Estimates for ideal, clean interfaces

Within ML-r2SCAN+rVV10, Mo(110)/Ca4P2O(001) (remark: this method failed a lab check: work of separation) is found to have a work of separation of 1.6 J/m².
MgB2(10-10)/CaPtF6(01-12) was studied in ML-r2SCAN+rVV10 (remark: this method failed a lab check: work of separation), where its work of separation equals 4.2 J/m².
Within ML-r2SCAN+rVV10, Cu15Si4(110)/Na2Se(110) (remark: this method failed a lab check: work of separation) is found to have a work of separation of 1.26 J/m².
Within ML-r2SCAN+rVV10, TbZn(110)/Y3TaO7(010) (remark: this method failed a lab check: work of separation) is found to have a work of separation of 1.38 J/m².
Within ML-r2SCAN+rVV10, Pt3Ge(101)/SiSe2(100) (remark: this method failed a lab check: work of separation) is found to have a work of separation of 0.62 J/m².
Within ML-r2SCAN+rVV10, TbHg(110)/Si(110) (remark: this method failed a lab check: work of separation) is found to have a work of separation of 2.62 J/m².
Pm-3m TbHg(111) on P63/mmc Ti2GaN(0001) was studied in ML-r2SCAN+rVV10, where its work of separation equals 3.1 J/m².
Within ML-r2SCAN+rVV10, PtGe2(101)/NaRhO2(10-14) (remark: this method failed a lab check: work of separation) is found to have a work of separation of 1.92 J/m².
Within ML-r2SCAN+rVV10, the NiSi2(110) (fluorite type)/Ba(110) interface (remark: this method has passed no lab check, and failed one on pairs that react) is found to have a work of separation of 1.93 J/m².
RuB2(110)/TiTe2(0001) was studied in ML-r2SCAN+rVV10, where its work of separation equals 0.83 J/m².
Within ML-r2SCAN+rVV10, Hf2Si(101)/NbB(001) is found to have a work of separation of 4.51 J/m².
Within ML-r2SCAN+rVV10, F-43m GaAs(110) on Pbam Bi2Al4O9(010) is found to have a work of separation of 0.5 J/m².